Estimates for ideal, clean interfaces

## rhombohedral NaHF2(11-20)/trigonal GaPO4(10-10) interface
surrogate r2SCAN+rVV10 results
ideal work of separation (W_sep): 1.14 J/m²

## α-Cr2O3(0001)/rhombohedral GeSb2Te4(0001) interface
surrogate r2SCAN+rVV10 results
ideal work of separation (W_sep): 0.53 J/m²

## β-Mo2N(001)/hexagonal SrCuAs(10-10) interface
surrogate r2SCAN+rVV10 results
remark: this method failed a lab check: work of separation
ideal work of separation (W_sep): 1.69 J/m²

## L12 NbIr3(111)/α-BiNbO4(010) interface
surrogate r2SCAN+rVV10 results
remark: this method failed a lab check: work of separation
ideal work of separation (W_sep): 1.61 J/m²